- HfNbCAs (P-6m2): ML-DFT (PBEsol) heat of formation -0.93 eV/atom
- Cr5 Fr1 Se8 (#12), neutral chromium vacancy (VCr), in the chromium-rich limit: ML-r2SCAN+rVV10 defect formation enthalpy ΔHf 3.14 eV